Surrogate-model predictions

surrogate HSE06 gives substitutional Ti on the Ga site directly beside one Fe atom in place of a host Ga atom in wurtzite GaN a binding energy with the Fermi level at mid-gap of 0.07 eV. ML-estimated HSE06 gives the Ga_Zn-P_Ga complex in InGaZnO4 [P2/m] (an ordered alloy) a binding energy, neutral complex from neutral partners of 0.16 eV.